Surrogate-model predictions

Crystal; Method; Remark; Work of separation [J/m²]
film of cubic DyH₂(111) on tetragonal Hf₃Te₂(001); ML-estimated r2SCAN+rVV10; -; 0.69
Ca(001) on Pd2Si(10−11) (Fe2P structure); ML-estimated r2SCAN+rVV10; this method has passed no lab check, and failed one on pairs that react; 2.61
film of cubic LaRh₂(111) on rhombohedral InSe(0001); ML-estimated r2SCAN+rVV10; this method failed a lab check: work of separation; 1.32
film of cubic TbHg(100) on hexagonal LaSeF(101̄0); ML-estimated r2SCAN+rVV10; this method failed a lab check: work of separation; 1.59
film of cubic C(110) on rhombohedral Ga₂O₃(101̄1); ML-estimated r2SCAN+rVV10; -; 1.99
film of C15 ScNi₂(111) on tetragonal Ni₃P(110); ML-estimated r2SCAN+rVV10; -; 3.44
film of tetragonal CuAl₂(101) on cubic ZnAl₂O₄(110); ML-estimated r2SCAN+rVV10; this method failed a lab check: work of separation; 1.48
R-3m SnSb2Te4(0001) on P63/mmc SrCuAs(10-12); ML-estimated r2SCAN+rVV10; -; 0.68
film of fcc Pt(110) on bcc Cr(110); ML-estimated r2SCAN+rVV10; -; 5.24
film of orthorhombic NbB(001) on cubic Tl₂PtCl₆(111); ML-estimated r2SCAN+rVV10; this method failed a lab check: work of separation; 1.4
film of tetragonal YB₄(110) on cubic ScPd₃(100); ML-estimated r2SCAN+rVV10; -; 3.55
film of orthorhombic TiSi(110) on cubic ZrO₂(110); ML-estimated r2SCAN+rVV10; this method failed a lab check: work of separation; 1.7
film of cubic Mo₃Ga(111) on cubic AuZn(111); ML-estimated r2SCAN+rVV10; -; 3.39
film of monoclinic TiO(201̄) on cubic PbS(110); ML-estimated r2SCAN+rVV10; this method failed a lab check: work of separation; 1.34
film of pyrochlore Bi₂Ru₂O₇(111) on trigonal CaZn₂As₂(0001); ML-estimated r2SCAN+rVV10; this method failed a lab check: work of separation; 0.92
film of orthorhombic LaInO₃(100) on cubic MgAl₂O₄(110); ML-estimated r2SCAN+rVV10; -; 2.78
Fe(110) on C-ended W2C(110) (ζ-Fe2N structure); ML-estimated r2SCAN+rVV10; this method has passed no lab check, and failed one on pairs that react; 3.73
film of cubic NiMnSb(100) on fcc Co(111); ML-estimated r2SCAN+rVV10; -; 3.61
film of bcc Cr(110) on hexagonal Ru(101̄1); ML-estimated r2SCAN+rVV10; -; 5.36
P63/mmc BaAgP(10-12) on P212121 Ag2SiO3(011); ML-estimated r2SCAN+rVV10; -; 2.12
film of orthorhombic SrNbO₃(101) on perovskite KMgH₃(100); ML-estimated r2SCAN+rVV10; this method failed a lab check: work of separation; 1.11
Fm-3m Ag(110) on Pm-3m HoTl(100); ML-estimated r2SCAN+rVV10; -; 2.48
film of α2-Ti₃Al(0001) on hexagonal AlB₂(0001); ML-estimated r2SCAN+rVV10; -; 6.09
film of tetragonal Cr₅B₃(112) on orthorhombic ZrPtGe(100); ML-estimated r2SCAN+rVV10; -; 4.62
film of tetragonal WB(001) on cubic SrTiO₃(100); ML-estimated r2SCAN+rVV10; this method failed a lab check: work of separation; 1.46
film of cubic CoSi₂(110) on pyrochlore La₂Zr₂O₇(110); ML-estimated r2SCAN+rVV10; this method failed a lab check: work of separation; 1.06
film of tetragonal Sn(100) on hexagonal YGa₂(112̄0); ML-estimated r2SCAN+rVV10; -; 1.49
film of tetragonal LaOBr(001) on rhombohedral RbPrSe₂(101̄1); ML-estimated r2SCAN+rVV10; -; 0.2
Pm-3m Ti3InN(100) on Pm-3m ZrRu(100); ML-estimated r2SCAN+rVV10; -; 4.41
film of C15 LuIr₂(100) on orthorhombic ZnGeN₂(010); ML-estimated r2SCAN+rVV10; this method failed a lab check: work of separation; 3.06
film of orthorhombic YGe(001) on B2 YAg(111); ML-estimated r2SCAN+rVV10; -; 1.84
P63/m Nb3Te4(10-10) on Fm-3m KI(100); ML-estimated r2SCAN+rVV10; this method failed a lab check: work of separation; 0.46